A fitted model's guesses for possibly hypothetical materials.

CdTe (001) covered by TiGa₃ by ML-DFT (r2SCAN) -> specific interfacial energy 0.94 J m-2
ordered GaAs₀.₅Sb₀.₅ (P3̄, no. 147) by an ML model of an optimally tuned hybrid with spin-orbit coupling -> estimated energy band gap 0.46 eV
Ba2CuWO6 (I4/m) by ML-DFT (r2SCAN) (remark: without LO-TO splitting) -> highest phonon wavenumber at q = 0 (without LO–TO splitting) 817 cm^-1
YSb (100) on a Bi₂Se₃ (0001) substrate by ML-r2SCAN+rVV10 with HSE06 band edges (remark: this method failed a lab check) -> electron Schottky barrier -0.90 eV